Estimated by a model fitted to DFT

2H-MoS2 in P63/mmc, P on S's site next to Zr on Mo's site; ML-predicted hybrid DFT (HSE06); association energy ((P(S)–Zr(Mo))′′ from P(S)′ + Zr(Mo)′′ + h⁺, isolated defects minus complex): -0.34 eV
rhombohedral lanthanum aluminum oxide, tantalum–magnesium defect pair (Ta(La)–Mg(La)); estimated hybrid DFT (HSE06); association energy ((Mg(La)–Ta(La))^• from Mg(La)′ + Ta(La)^••, isolated defects minus complex): 0.52 eV
monoclinic hafnium dioxide in P21/c, no. 14, nickel–phosphorus defect pair (Ni(i)–P(Hf)); estimated hybrid DFT (HSE06); association energy (E_F = E_v + E_g/2, isolated defects minus complex): 0.85 eV
rutile tin(IV) oxide in P42/mnm, no. 136, vacancy–phosphorus defect pair (v(O)–P(Sn)); surrogate hybrid DFT (HSE06); association energy (E_F = E_v + E_g/2, isolated defects minus complex): 0.19 eV
h-BN in P63/mmc, N on B's site next to Si on B's site; ML-predicted hybrid DFT (HSE06); association energy (E_F = E_v + E_g/2, isolated defects minus complex): 0.68 eV
bixbyite yttrium(III) oxide, lanthanum–calcium defect pair (La(Y)–Ca(Y)); ML-predicted hybrid DFT (HSE06); association energy (neutral pair from neutral constituents, isolated defects minus complex): 0.19 eV
2H-tungsten(IV) selenide, silicon–nitrogen defect pair (Si(W)–N(Se)); surrogate hybrid DFT (HSE06); association energy ((N(Se)–Si(W))^× from N(Se)^× + Si(W)^×, isolated defects minus complex): 0.02 eV
3C-carborundum in F-43m, no. 216, zinc–boron defect pair (Zn(Si)–B(Si)); estimated hybrid DFT (HSE06); association energy (p-type limit, E_F = E_v, isolated defects minus complex): 0.56 eV
CuAu-I ordered InGaAs2 in P-4m2, Sc on In's site next to Se on As's site, an ordered alloy; estimated hybrid DFT (HSE06); association energy ((Sc(In)–Se(As))^• from Sc(In)^× + Se(As)^•, isolated defects minus complex): 0.08 eV
bixbyite In2O3 in Ia-3, Be on In's site next to Zn on In's site; estimated hybrid DFT (HSE06); association energy ((Be(In)–Zn(In))′′ from Be(In)′ + Zn(In)′, isolated defects minus complex): -0.28 eV
HfZrO4 (hafnium zirconate) in Pc, no. 7, tantalum–lithium defect pair (Ta(Hf)–Li(Zr)), compositionally ordered alloy; estimated hybrid DFT (HSE06); association energy ((Li(Zr)–Ta(Hf))^• from Li(Zr)^× + Ta(Hf)^•, isolated defects minus complex): 0.31 eV
hexagonal gallium mononitride, iron–cadmium defect pair (Fe(i)–Cd(Ga)); estimated hybrid DFT (HSE06); association energy ((Cd(Ga)–Fe(i))^• from Cd(Ga)′ + Fe(i)^••, isolated defects minus complex): 1.43 eV
alpha-quartz silicon(IV) oxide in P3221, no. 154, copper–scandium defect pair (Cu(i)–Sc(Si)); estimated hybrid DFT (HSE06); association energy ((Sc(Si)–Cu(i))^• from Sc(Si)^× + Cu(i)^•, isolated defects minus complex): 2.65 eV
corundum (aluminium oxide), potassium–calcium defect pair (K(i)–Ca(Al)); ML-predicted hybrid DFT (HSE06); association energy ((Ca(Al)–K(i))′′ from Ca(Al)′ + K(i)′, isolated defects minus complex): 0.2 eV
diamond cubic Si in Fd-3m, Se on Si's site next to interstitial Co; ML-predicted hybrid DFT (HSE06); association energy ((Se(Si)–Co(i))^• from Se(Si)^× + Co(i)^•, isolated defects minus complex): 0.56 eV
tetragonal strontium titanium oxide in I4/mcm, no. 140, sulfur–niobium defect pair (S(O)–Nb(Ti)); surrogate hybrid DFT (HSE06); association energy ((Nb(Ti)–S(O))^••• from Nb(Ti)^• + S(O)^••, isolated defects minus complex): -0.19 eV